In$_{0.1875}$Al$_{0.0625}$Ga$_{0.75}$As–GaSb heterointerface (substrate: InP(110)) / ML-HSE06 + spin-orbit coupling (remark: this method failed a lab check) / valence band offset ΔE$_v$ (positive if lower in GaSb): -0.82 eV
AlSb$_{0.75}$As$_{0.25}$–Ga$_{0.875}$In$_{0.125}$Sb heterointerface (substrate: In$_{0.125}$Al$_{0.875}$Sb(001)) / ML-HSE06 + spin-orbit coupling (remark: this method failed a lab check) / valence band offset ΔE$_v$ (positive if lower in In$_{0.125}$Ga$_{0.875}$Sb): -0.49 eV
CdS–GaSb$_{0.375}$As$_{0.625}$ heterointerface (substrate: InP(001)) / ML-HSE06 + spin-orbit coupling (remark: this method failed a lab check) / valence band offset ΔE$_v$ (positive if lower in GaAs$_{0.625}$Sb$_{0.375}$): -1.73 eV
Ga$_{0.1875}$In$_{0.8125}$P–Al$_{0.9375}$In$_{0.0625}$As heterointerface (substrate: InP(001)) / ML-HSE06 + spin-orbit coupling (remark: this method failed a lab check) / valence band offset ΔE$_v$ (positive if lower in In$_{0.0625}$Al$_{0.9375}$As): -0.04 eV
AlP$_{0.75}$As$_{0.25}$–Al$_{0.875}$In$_{0.125}$As heterointerface (substrate: GaAs(001)) / ML-HSE06 + spin-orbit coupling (remark: this method failed a lab check) / valence band offset ΔE$_v$ (positive if lower in In$_{0.125}$Al$_{0.875}$As): -0.38 eV
In$_{0.75}$Ga$_{0.25}$As$_{0.1875}$P$_{0.8125}$–InP heterointerface (substrate: GaSb(001)) / ML-HSE06 + spin-orbit coupling (remark: this method failed a lab check) / valence band offset ΔE$_v$ (positive if lower in InP): 0.16 eV
In0.5Ga0.5P/In0.8125Al0.1875P on GaAs(001) / ML-HSE06 + spin-orbit coupling (remark: this method failed a lab check) / valence band offset ΔE$_v$ (positive if lower in In$_{0.8125}$Al$_{0.1875}$P): -0.02 eV
InSb$_{0.1875}$As$_{0.8125}$–InP$_{0.875}$As$_{0.125}$ heterointerface (substrate: InAs$_{0.875}$Sb$_{0.125}$(110)) / ML-HSE06 + spin-orbit coupling (remark: this method failed a lab check) / valence band offset ΔE$_v$ (positive if lower in InAs$_{0.125}$P$_{0.875}$): 0.39 eV
In$_{0.1875}$Ga$_{0.8125}$As$_{0.1875}$P$_{0.8125}$–GaAs heterointerface (substrate: InP(001)) / ML-HSE06 + spin-orbit coupling (remark: this method failed a lab check) / valence band offset ΔE$_v$ (positive if lower in GaAs): -0.22 eV
In$_{0.8125}$Ga$_{0.1875}$As$_{0.1875}$P$_{0.8125}$–In$_{0.4375}$Al$_{0.5625}$As$_{0.5}$P$_{0.5}$ heterointerface (substrate: Ge(110)) / ML-HSE06 + spin-orbit coupling (remark: this method failed a lab check) / valence band offset ΔE$_v$ (positive if lower in In$_{0.4375}$Al$_{0.5625}$As$_{0.5}$P$_{0.5}$): 0.26 eV
Al$_{0.125}$Ga$_{0.875}$As$_{0.625}$Sb$_{0.375}$–MgTe$_{0.0625}$S$_{0.9375}$ heterointerface (substrate: Zn$_{0.575}$Cd$_{0.425}$Se(001)) / ML-HSE06 + spin-orbit coupling (remark: this method failed a lab check) / valence band offset ΔE$_v$ (positive if lower in MgS$_{0.9375}$Te$_{0.0625}$): 2.10 eV
In0.3125Ga0.6875P0.1875Sb0.8125/In0.375Al0.625As0.875Sb0.125 on GaSb(001) / ML-HSE06 + spin-orbit coupling (remark: this method failed a lab check) / valence band offset ΔE$_v$ (positive if lower in In$_{0.375}$Al$_{0.625}$As$_{0.875}$Sb$_{0.125}$): 0.50 eV
ZnTe$_{0.6875}$S$_{0.3125}$–InP$_{0.3125}$As$_{0.6875}$ heterointerface (substrate: GaAs(001)) / ML-HSE06 + spin-orbit coupling (remark: this method failed a lab check) / valence band offset ΔE$_v$ (positive if lower in InAs$_{0.6875}$P$_{0.3125}$): -0.17 eV
Ge/Al0.75Ga0.25As0.5P0.5 on Si0.25Ge0.75(001) / ML-HSE06 + spin-orbit coupling (remark: this method failed a lab check) / valence band offset ΔE$_v$ (positive if lower in Al$_{0.75}$Ga$_{0.25}$As$_{0.5}$P$_{0.5}$): 1.27 eV
Ga$_{0.75}$Al$_{0.25}$N–Al$_{0.6875}$In$_{0.3125}$N heterointerface (substrate: Al$_{0.3125}$Ga$_{0.6875}$N(0001)) / ML-HSE06 + spin-orbit coupling (remark: this method failed a lab check) / valence band offset ΔE$_v$ (positive if lower in In$_{0.3125}$Al$_{0.6875}$N): -0.20 eV
Ga$_{0.75}$Al$_{0.25}$Sb–Ga$_{0.5}$In$_{0.5}$Sb heterointerface (substrate: In$_{0.5625}$Ga$_{0.4375}$Sb(001)) / ML-HSE06 + spin-orbit coupling (remark: this method failed a lab check) / valence band offset ΔE$_v$ (positive if lower in In$_{0.5}$Ga$_{0.5}$Sb): 0.01 eV
AlSb$_{0.9375}$As$_{0.0625}$–Ga$_{0.25}$Al$_{0.75}$Sb heterointerface (substrate: InP$_{0.625}$Sb$_{0.375}$(001)) / ML-HSE06 + spin-orbit coupling (remark: this method failed a lab check) / valence band offset ΔE$_v$ (positive if lower in Al$_{0.75}$Ga$_{0.25}$Sb): -0.15 eV
GaSb–In$_{0.25}$Al$_{0.625}$Ga$_{0.125}$Sb heterointerface (substrate: InP$_{0.3125}$Sb$_{0.6875}$(001)) / ML-HSE06 + spin-orbit coupling (remark: this method failed a lab check) / valence band offset ΔE$_v$ (positive if lower in In$_{0.25}$Al$_{0.625}$Ga$_{0.125}$Sb): 0.38 eV
Ga$_{0.75}$In$_{0.25}$As–GaSb$_{0.125}$As$_{0.875}$ heterointerface (substrate: In$_{0.25}$Ga$_{0.75}$As(001)) / ML-HSE06 + spin-orbit coupling (remark: this method failed a lab check) / valence band offset ΔE$_v$ (positive if lower in GaAs$_{0.875}$Sb$_{0.125}$): -0.15 eV
CdSe0.0625Te0.9375/Hg0.3125Zn0.375Cd0.3125Te on CdTe(110) / ML-HSE06 + spin-orbit coupling (remark: this method failed a lab check) / valence band offset ΔE$_v$ (positive if lower in Hg$_{0.3125}$Zn$_{0.375}$Cd$_{0.3125}$Te): -0.25 eV
Mg$_{0.5625}$Zn$_{0.4375}$Te–CdTe heterointerface (substrate: CdTe(001)) / ML-HSE06 + spin-orbit coupling (remark: this method failed a lab check) / valence band offset ΔE$_v$ (positive if lower in CdTe): -0.26 eV
Ga$_{0.8125}$In$_{0.1875}$P–In$_{0.0625}$Al$_{0.75}$Ga$_{0.1875}$As heterointerface (substrate: GaAs(001)) / ML-HSE06 + spin-orbit coupling (remark: this method failed a lab check) / valence band offset ΔE$_v$ (positive if lower in In$_{0.0625}$Al$_{0.75}$Ga$_{0.1875}$As): 0.03 eV
Ge/Si0.46875Ge0.53125 on GaAs(110) / ML-HSE06 + spin-orbit coupling (remark: this method failed a lab check) / valence band offset ΔE$_v$ (positive if lower in Si$_{0.46875}$Ge$_{0.53125}$): 0.31 eV
ZnTe–Ga$_{0.1875}$Al$_{0.8125}$Sb heterointerface (substrate: ZnTe(001)) / ML-HSE06 + spin-orbit coupling (remark: this method failed a lab check) / valence band offset ΔE$_v$ (positive if lower in Al$_{0.8125}$Ga$_{0.1875}$Sb): -0.47 eV
InP$_{0.375}$As$_{0.625}$–Al$_{0.25}$Ga$_{0.75}$As$_{0.125}$Sb$_{0.875}$ heterointerface (substrate: In$_{0.55}$Ga$_{0.45}$As(001)) / ML-HSE06 + spin-orbit coupling (remark: this method failed a lab check) / valence band offset ΔE$_v$ (positive if lower in Al$_{0.25}$Ga$_{0.75}$As$_{0.125}$Sb$_{0.875}$): -0.69 eV
GaSb$_{0.75}$As$_{0.25}$–InP heterointerface (substrate: AlSb(110)) / ML-HSE06 + spin-orbit coupling (remark: this method failed a lab check) / valence band offset ΔE$_v$ (positive if lower in InP): 0.76 eV
Ga$_{0.9375}$In$_{0.0625}$Sb–In$_{0.6875}$Al$_{0.3125}$As$_{0.875}$Sb$_{0.125}$ heterointerface (substrate: InP(001)) / ML-HSE06 + spin-orbit coupling (remark: this method failed a lab check) / valence band offset ΔE$_v$ (positive if lower in In$_{0.6875}$Al$_{0.3125}$As$_{0.875}$Sb$_{0.125}$): 0.80 eV
GaN/In0.0625Al0.25Ga0.6875N on AlN(0001) / ML-HSE06 + spin-orbit coupling (remark: this method failed a lab check) / valence band offset ΔE$_v$ (positive if lower in In$_{0.0625}$Al$_{0.25}$Ga$_{0.6875}$N): 0.08 eV
Ga$_{0.25}$Al$_{0.75}$P–GaP heterointerface (substrate: GaAs(110)) / ML-HSE06 + spin-orbit coupling (remark: this method failed a lab check) / valence band offset ΔE$_v$ (positive if lower in GaP): -0.44 eV
MgSe–ZnTe heterointerface (substrate: GaAs(001)) / ML-HSE06 + spin-orbit coupling (remark: this method failed a lab check) / valence band offset ΔE$_v$ (positive if lower in ZnTe): -2.04 eV
In$_{0.0625}$Ga$_{0.9375}$As$_{0.8125}$P$_{0.1875}$–AlAs heterointerface (substrate: In$_{0.625}$Al$_{0.375}$As(001)) / ML-HSE06 + spin-orbit coupling (remark: this method failed a lab check) / valence band offset ΔE$_v$ (positive if lower in AlAs): 0.52 eV
GaAs–Ge$_{0.65625}$Si$_{0.34375}$ heterointerface (substrate: GaAs(001)) / ML-HSE06 + spin-orbit coupling (remark: this method failed a lab check) / valence band offset ΔE$_v$ (positive if lower in Si$_{0.34375}$Ge$_{0.65625}$): -0.31 eV